These notes report only estimates from a machine-learned model of what the named methods would give, not calculations or measurements. Some random noise has been added.

The value we adopt for the ML-HSE pair binding energy (neutral pair from neutral constituents, > 0 is attractive) of the Nb–Al complex (Nb_Si–Al_Si) in zinc-blende Si₀.₅Ge₀.₅ (an ordered alloy) is 1.19 eV.
For a defect pair of Au on the Zr site and a C interstitial in baddeleyite (ZrO2), the binding energy (positive if they attract) (between neutral defects) at the ML-HSE level of theory is 2.0 eV.
The ML-HSE number for the E_bind (positive = bound) for neutral defects of the Au–Sc complex (Au_{Zr}–Sc_{i}) in monoclinic zirconium oxide (P2_1/c) is about 6.11 eV.
Estimated binding energy (positive if they attract) (between neutral defects) for yttrium on the cadmium site next to a ruthenium interstitial defect in cubic CdTe (ML-HSE): 1.5 eV.
If you need the binding energy of the complex for neutral defects (positive = bound) for the (Ga_Si–Ti_Si) defect complex in 4H-SiC, ML-HSE gives 0.7 eV.
Question: For interstitial O sitting between the SrGe film and the Si (110) surface (remark: an idealized interface), what is the interface segregation energy (lowest-energy interface site minus semiconductor bulk site) in ML-r²SCAN? Answer: -1.8 eV.
